Sc$_2$ZnNi$_7$Pd$_5$ [Fmm2] by ML-r2SCAN → volume dependence of the magnetic moment, ∂ln m/∂ln V 1.53
LiZr2(AsO4)3 [R-3c] by ML-r2SCAN → valence band DOS mass 2.74 m₀
film of Ti$_2$AlN on AlN(10$\bar{1}$0) by ML-r2SCAN with HSE06 band edges (remark: this method failed a lab check) → Schottky barrier to the valence band 3.14 eV
Ho$_8$Mg$_5$Ni$_6$ [P4/mbm] by ML-r2SCAN → mean atomic volume 21.6 Å^3/atom
Pd(001)/RhSi(001) by ML-r2SCAN+rVV10 (remark: this method failed a lab check) → wetting angle 34 deg
Rb$_2$Ge$_2$P$_2$CO$_{12}$ [Cmc2$_1$] by ML-r2SCAN → formation enthalpy with spin-orbit coupling -2.08 eV/atom
SrCa$_2$MgIr [P4/mmm] by ML-r2SCAN → reflectance at 450 nm 45.1 %
C$_{13}$H$_{11}$N$_3$O$_2$ [P$\bar{1}$] by ML-r2SCAN → E$_g$ (r2SCAN, no SOC) 2.22 eV
La$_2$OSn$_8$ [P4/mmm] by ML-r2SCAN → cohesive energy with SOC 3.80 eV/atom
Mo$_2$Ga$_6$Fe [C2/m] by ML-r2SCAN → imaginary dielectric function ε$_2$ (interband only) at 1 eV 19.1
Li$_3$Mg$_2$ [R$\bar{3}$m] by ML-r2SCAN (remark: probably metallic, and in good metals electrons carry most of the heat) → κ$_{ph}$,min 1.00 W/m·K
CaScIr2Si4 [Immm] by ML-r2SCAN → imaginary dielectric function ε$_2$ (interband only) at 2 eV 13.9
BaS$_3$O$_8$ [C2/c] by ML-r2SCAN → lattice contribution to the static dielectric constant 4.38
CsAu(SO4)2 [C2/c], at 300 K by ML-r2SCAN → median v$_g$ of heat-carrying phonons 1.71 km/s
a-Nb$_{0.47}$Se$_{0.42}$Sb$_{0.11}$ by ML-r2SCAN+rVV10 (remark: a learned potential made the glass) → mean number of nearest neighbours 7.0
Ba$_4$Ru$_3$S$_{10}$ [I4/mmm] by ML-r2SCAN → universal anisotropy factor A$_U$ 0.35
TiZn$_2$PN [Cmcm] by ML-r2SCAN → stiffness matrix element C$_{66}$ 54.5 GPa
SrTe(100) slab [Pm$\bar{3}$m] by ML-r2SCAN+rVV10 → predicted E$_{gap}$ at the surface 0.90 eV
Sr$_2$YRh [Pnma] by ML-r2SCAN → max. plasma freq. 2.00 eV
CdAlAsSe [Pca2$_1$] by ML-r2SCAN → predicted minimum direct energy gap 1.70 eV
C9H20F2O4 [Cmc21] by ML-HSE06 → predicted band gap with SOC 7.37 eV
NaLa$_2$Rh$_3$PdPb$_3$ [P$\bar{4}$m2] by ML-r2SCAN → total DOS at the Fermi energy 0.569 per eV per atom
Cd$_3$Pd$_{20}$P$_6$ [Fm$\bar{3}$m] by ML-r2SCAN → ZPE 29.2 meV atom⁻¹
Ca$_2$TiO$_2$Se$_2$ [C2/m] by ML-r2SCAN shifted to the HSE06 gap → theoretical maximum power conversion efficiency of a 0.5 μm thick solar cell from direct absorption 17.8 %